- CdGe$_{4}$Te$_{4}$Se [P3m1]: ML-HSE estimated band gap 1.06 eV
- interface between nickel monoaluminide (110) and Si-terminated pentamolybdenum trisilicide (110): ML-r²SCAN+rVV10 (remark: this method failed a lab check) work of separation 2.97 J/m²